Surrogate-model predictions

1. monoclinic HfO2, Zr on Hf's site next to interstitial Fe: surrogate HSE06 (remark: shallow levels aren't counted) transition level above valence band (-1/-2) 5.45 eV